{"compound": "amorphous Ni91Ti9 oxynitride with 47% N", "method": "ML-r2SCAN+rVV10", "remark": "a learned potential made the glass", "Young modulus [GPa]": 112}